Estimates from a network trained on simulations for materials that may not exist (not simulated directly).

crystal; space group; method; remark; result
magnesium indium telluride (MgIn2Te4); P-3m1; ML-r2SCAN+rVV10; without LO-TO splitting; highest Γ-point phonon frequency 243 cm⁻¹
RbErTa6Br18; P-31c; ML-r2SCAN+rVV10; -; hole effective mass 5.2 m_0
BaCaO8S5Sr8; C2; ML-r²SCAN; -; K0 63 GPa
La3Sn7/SiGe (100); -; ML-r²SCAN; -; interface energy 0.35 J/m2
amorphous Si80Hf20 oxide; -; ML-r2SCAN with HSE06's shift; "a learned potential made the glass; this method failed a lab check"; estimated Tauc bandgap Eg 6.43 eV
lithium (110)–potassium magnesium fluoride (110) interface; -; ML-r2SCAN+rVV10; this method failed a lab check; interface separation energy 0.65 J/m2
MoO6TeZn; P21212; ML-HSE06; -; estimated E_gap 4.19 eV
CoNiO6Sn2; R-3; ML-r2SCAN+U; -; formation energy per atom -1.62 eV/atom